Surrogate-model predictions for possibly hypothetical materials (not calculations)

tetragonal Al4Zn13Pt15 [#99]
functional: ML-r²SCAN
bulk modulus K: 191 GPa

monoclinic AgY4K3Se4S4 [#12]
functional: ML-HSE
predicted E_gap: 2.48 eV